Surrogate-model predictions

Calculations on tetragonal NbAs (001)/trigonal SiTe2 (10-10) with surrogate r²SCAN+rVV10 yield a work of separation of 3.05 J/m².
With surrogate r²SCAN+rVV10, we obtain for β-W (100)/tetragonal SrO2 (001) (remark: this method failed a lab check: work of separation) a work of separation of 5.4 J/m².
Calculations on hexagonal Mo2GaC (0001)/cubic ZrB12 (110) with surrogate r²SCAN+rVV10 yield a work of separation of 4.89 J/m².
With surrogate r²SCAN+rVV10, we obtain for I4/mcm Mo2B(211) on Pm-3m CsAu(110) (remark: this method failed a lab check: work of separation) a work of separation of 1.26 J/m².
With surrogate r²SCAN+rVV10, we obtain for cubic TiN (100)/hexagonal TaB2 (10-11) a work of separation of 1.76 J/m².
Calculations on Ag(111) on SiO2(100) (rutile structure) with surrogate r²SCAN+rVV10 (remark: this method failed a lab check: a work of adhesion's change between two substrates) yield a work of separation of 0.45 J/m².
With surrogate r²SCAN+rVV10, we obtain for hexagonal BaAg5 (0001)/monoclinic Ni3Sn4 (100) a work of separation of 2 J/m².
With surrogate r²SCAN+rVV10, we obtain for Pm-3m TiIr3(111) on P63/mmc MoS2(0001) (remark: this method failed a lab check: work of separation) a work of separation of 1.93 J/m².